Estimates for ideal, clean interfaces

formula & method & work of separation W_sep [J/m^2] \\
\hline
Pm-3m SrTl(110) on I4/mmm HfH2(101) & ML-predicted r2SCAN+rVV10 & 1.37 \\
P213 RuGe(100) on Pm-3m Ca3PN(100) & ML-predicted r2SCAN+rVV10 & 2.13 \\
LaTaO4(001) (P21/c) on Sr3V2O8(01-12) (R-3m) & ML-predicted r2SCAN+rVV10 & 1.86 \\
IrO2(100) (P42/mnm) on Tl(10-11) (P63/mmc) & ML-predicted r2SCAN+rVV10 & 1.64 \\
KLaO2(10-14) (R-3m) on BaI2(100) (Pnma) & ML-predicted r2SCAN+rVV10 & 0.33 \\
Fm-3m TaC(100) on C2/m Ni3Sn4(001) & ML-predicted r2SCAN+rVV10 & 1.8 \\
Mo2B(001) (I4/mcm) on SrTl(100) (Pm-3m) & ML-predicted r2SCAN+rVV10 & 2.85 \\
SiC(100) (F-43m) on ScNiBi(100) (F-43m) & ML-predicted r2SCAN+rVV10 & 3.64 \\